Machine-learning estimates, not calculations

{"compound": "YSi₂ (103) (I4₁/amd) on a V₃B₄ (001) (Immm) substrate", "method": "ML-r2SCAN+rVV10", "work of separation [J/m²]": 3.58}
{"compound": "CuAu₃ (110) (Pm3̄m) on a Ba₂MgWO₆ (100) (Fm3̄m) substrate", "method": "ML-r2SCAN+rVV10", "remark": "this method failed a lab check: work of separation", "work of separation [J/m²]": 1.23}
{"compound": "NiSi (001) (Pnma) on a Sn (101) (I4₁/amd) substrate", "method": "ML-r2SCAN+rVV10", "work of separation [J/m²]": 1.74}
{"compound": "P-3m1 Ta2C(0001) on P6/mmm MgB2(10-10)", "method": "ML-r2SCAN+rVV10", "work of separation [J/m²]": 5.72}
{"compound": "YbHg (110) (Pm3̄m) on a Nb₅Si₃ (101) (I4/mcm) substrate", "method": "ML-r2SCAN+rVV10", "work of separation [J/m²]": 2.5}
{"compound": "Co₂MnGa (110) (Fm3̄m) on an AuI (001) (P4₂/ncm) substrate", "method": "ML-r2SCAN+rVV10", "remark": "this method failed a lab check: work of separation", "work of separation [J/m²]": 0.66}
{"compound": "Yb (100) (Fm3̄m) on a Mo₃Si (100) (Pm3̄n) substrate", "method": "ML-r2SCAN+rVV10", "work of separation [J/m²]": 2.58}
{"compound": "ZrPtGe (101) (Pnma) on a Cu₂HgGeS₄ (110) (I4̄2m) substrate", "method": "ML-r2SCAN+rVV10", "remark": "this method failed a lab check: work of separation", "work of separation [J/m²]": 1.81}
{"compound": "TiSi (210) (Pnma) on a TeO₂ (100) (P4₁2₁2) substrate", "method": "ML-r2SCAN+rVV10", "remark": "this method failed a lab check: work of separation", "work of separation [J/m²]": 1.24}
{"compound": "I-42d AgAlSe2(101) on I4/m Ga2Te5(121)", "method": "ML-r2SCAN+rVV10", "work of separation [J/m²]": 0.52}
{"compound": "Pt (110) (Fm3̄m) on a Pd₃Sn (111) (Pm3̄m) substrate", "method": "ML-r2SCAN+rVV10", "work of separation [J/m²]": 3.3}
{"compound": "ZrO₂ (001) (P4₂/nmc) on a KH (100) (Fm3̄m) substrate", "method": "ML-r2SCAN+rVV10", "work of separation [J/m²]": 0.33}
{"compound": "Ni₃Ge (100) (Pm3̄m) on a CaWO₄ (001) (I4₁/a) substrate", "method": "ML-r2SCAN+rVV10", "remark": "this method failed a lab check: work of separation", "work of separation [J/m²]": 1.41}
{"compound": "CaAg (001) (Cmcm) on an Yb (110) (Fm3̄m) substrate", "method": "ML-r2SCAN+rVV10", "work of separation [J/m²]": 1.41}
{"compound": "Ta(110) on Al-ended Nb2AlC(0001) (211 MAX structure)", "method": "ML-r2SCAN+rVV10", "remark": "this method has passed no lab check, and failed one on pairs that react", "work of separation [J/m²]": 4.4}
{"compound": "film of Bi (0001) on Si-terminated CoSi (111)", "method": "ML-r2SCAN+rVV10", "remark": "this method has passed no lab check, and failed one on pairs that react", "work of separation [J/m²]": 1.44}
{"compound": "MgPSe₃ (0001) (R3̄) on a KPrO₂ (0001) (R3̄m) substrate", "method": "ML-r2SCAN+rVV10", "work of separation [J/m²]": 0.35}
{"compound": "Fm-3m TiN(100) on Pm-3m ScPt(110)", "method": "ML-r2SCAN+rVV10", "work of separation [J/m²]": 1.73}
{"compound": "TiSi (210) (Pnma) on a KCl (100) (Fm3̄m) substrate", "method": "ML-r2SCAN+rVV10", "remark": "this method failed a lab check: work of separation", "work of separation [J/m²]": 0.36}
{"compound": "Li (110) (Im3̄m) on a BeO₂H₂ (001) (P2₁2₁2₁) substrate", "method": "ML-r2SCAN+rVV10", "remark": "this method failed a lab check: work of separation", "work of separation [J/m²]": 0.58}
{"compound": "Lu (101̄1) (P6₃/mmc) on a ScNiSb (110) (F4̄3m) substrate", "method": "ML-r2SCAN+rVV10", "remark": "this method failed a lab check: work of separation", "work of separation [J/m²]": 2.47}
{"compound": "PtGe₂ (110) (Pnnm) on a HfIr₃ (100) (Pm3̄m) substrate", "method": "ML-r2SCAN+rVV10", "work of separation [J/m²]": 4.05}
{"compound": "Fe (110) (Im3̄m) on a BaTiO₃ (210) (P4mm) substrate", "method": "ML-r2SCAN+rVV10", "remark": "this method failed a lab check: work of separation", "work of separation [J/m²]": 1.77}
{"compound": "Ti₅Al₂C₃ (0001) (R3̄m) on a NbP (103) (I4₁md) substrate", "method": "ML-r2SCAN+rVV10", "work of separation [J/m²]": 4.26}